Estimated by a model fitted to DFT

cubic LaPd3 (100)/γ′-Cu3Al (001) junction by ML-predicted r2SCAN+rVV10 => interfacial work of separation 3.27 J m⁻²
anti-ThCr2Si2-type La2BiO2 (101)/tetragonal YSi2 (103) junction by ML-predicted r2SCAN+rVV10 => interfacial work of separation 1.1 J m⁻²
hexagonal WC (11-20)/cubic LaSn3 (111) junction by ML-predicted r2SCAN+rVV10 => interfacial work of separation 2.75 J m⁻²
cubic CoGa (110)/NaCl-type ThGe (100) junction by ML-predicted r2SCAN+rVV10 => interfacial work of separation 2.32 J m⁻²
fcc Pb (111)/tetragonal MoSi2 (110) junction by ML-predicted r2SCAN+rVV10 => interfacial work of separation 1.56 J m⁻²
L12 ThRh3 (111)/orthorhombic ZrSi (001) junction by ML-predicted r2SCAN+rVV10 => interfacial work of separation 3.74 J m⁻²
tetragonal TiGa3 (001)/β-W (100) junction by ML-predicted r2SCAN+rVV10 => interfacial work of separation 4.64 J m⁻²
P-3m1 MgAl2C2(0001) on R-3 La4Ti3O12(0001) by ML-predicted r2SCAN+rVV10 => interfacial work of separation 1.68 J m⁻²
Fddd TiGe2(111) on Pmn21 Cu2CdSiS4(010) by ML-predicted r2SCAN+rVV10 (remark: this method failed a lab check: work of separation) => interfacial work of separation 0.67 J m⁻²
C49 ZrSi2 (021)/monoclinic Bi2Se3O10 (100) junction by ML-predicted r2SCAN+rVV10 (remark: this method failed a lab check: work of separation) => interfacial work of separation 1.39 J m⁻²
hcp Er (0001)/cubic LaPb3 (111) junction by ML-predicted r2SCAN+rVV10 => interfacial work of separation 2.1 J m⁻²
orthorhombic Pd7Se4 (010)/hexagonal LaZn5 (10-10) junction by ML-predicted r2SCAN+rVV10 => interfacial work of separation 3.02 J m⁻²